Machine-learning estimates, not calculations

ZnTe (space group F-43m), C migration by the interstitial mechanism, zinc-blende, charge +2; ML-r2SCAN; migration barrier: 0.7 eV
Sc2O3 (space group Ia-3), Mo migration by the interstitial mechanism, bixbyite, charge +4; ML-r2SCAN; migration barrier: 2.24 eV
anatase TiO2, migration of the phosphorus interstitial, charge state -1; ML-estimated r2SCAN; migration barrier: 1.45 eV
monoclinic ZrO2, oxygen-vacancy-assisted migration of oxygen-site tellurium, charge state 0; surrogate r2SCAN; migration barrier: 3.04 eV
zircon-type ZrSiO4, migration of the bromine interstitial, charge state -1; ML-estimated HSE06; migration barrier: 0.14 eV
SiC (space group F-43m), Ru migration by the interstitial mechanism, 3C, charge +4; ML-estimated r2SCAN; migration barrier: 3.37 eV
fluorite-type CoSi2, cobalt-vacancy-assisted migration of cobalt-site nickel; ML-r2SCAN; migration barrier: 2.56 eV
zincblende BN, migration of the platinum interstitial, charge state 0; ML-estimated HSE06; migration barrier: 1.49 eV